Estimates for ideal, clean interfaces

C2/m TiO(001) on Cmcm TaB(001); ML-estimated r2SCAN+rVV10; work of separation (WoS) 3.04 J/m²
Ca(111) on Mo2C(101) (ζ-Fe2N structure); ML-estimated r2SCAN+rVV10 (remark: this method has passed no lab check, and failed one on pairs that react); interfacial cleavage energy 2.43 J/m²
AlPO₄ (0001) [P3₁21] covered by Tm₂O₂S (0001) [P3̄m1]; ML-estimated r2SCAN+rVV10; work of separation (WoS) 1.45 J/m²
NaTaO₃ (001)/Cu (111) interface; ML-estimated r2SCAN+rVV10 (remark: this method failed a lab check: a work of adhesion's change between two substrates); interfacial cleavage energy 0.8 J/m²